Properties predicted by machine learning for known or invented materials (not simulated directly):

- Zr2Pd2InBi (I-42d): ML-HSE06 predicted min. direct gap (incl. SOC) 0.6 eV
- Li$_{5}$SbSe$_{4}$Cl$_{2}$ (P$\bar{3}$): ML-HSE06 predicted min. direct gap (incl. SOC) 2.0 eV
- cesium lithium chromate (I$\bar{4}$): ML-r²SCAN+U predicted min. direct gap (incl. SOC) 3.4 eV
- Mg(IO3)2 (P21): ML-r2SCAN predicted min. direct gap (incl. SOC) 4.1 eV
- C$_{8}$H$_{16}$GeIN$_{2}$ (P$\bar{1}$): ML-HSE06 predicted min. direct gap (incl. SOC) 3.5 eV
- BiGaTeO$_{6}$ (P$\bar{3}$1c): ML-HSE06 predicted min. direct gap (incl. SOC) 3.2 eV
- NaKHgBr$_{4}$ (sodium potassium mercury bromide) (Imma): ML-r²SCAN+rVV10 predicted min. direct gap (incl. SOC) 2.4 eV
- Ra$_{2}$CaC$_{6}$O$_{6}$N$_{6}$ (R$\bar{3}$): ML-HSE06 predicted min. direct gap (incl. SOC) 6.1 eV
- NaCa$_{2}$YBe$_{8}$Te$_{2}$Se$_{10}$ (P$\bar{1}$): ML-HSE06 predicted min. direct gap (incl. SOC) 2.6 eV
- LuBeVO5 (P-1): ML-HSE06 predicted min. direct gap (incl. SOC) 4.5 eV
- ordered Fr$_{2}$K$_{0.75}$Rb$_{0.25}$Br$_{3}$ (P2$_{1}$/c): ML-HSE06 predicted min. direct gap (incl. SOC) 4.8 eV
- BiCoTeO$_{6}$ (P$\bar{3}$1c): ML-r²SCAN+U predicted min. direct gap (incl. SOC) 2.3 eV
- AlHfSbO$_{6}$ (P4$_{2}$nm): ML-HSE06 predicted min. direct gap (incl. SOC) 4.7 eV
- Mg2SeS (I-42d): ML-GW (G0W0 from r²SCAN) predicted min. direct gap (incl. SOC) 5.0 eV
- LiTl$_{2}$AgS$_{4}$ (lithium thallium silver sulfide) (I$\bar{4}$): ML-HSE06 predicted min. direct gap (incl. SOC) 1.2 eV
- Na2ZnSnTe4 (I-42m): ML-GW (G0W0 from r²SCAN) predicted min. direct gap (incl. SOC) 1.3 eV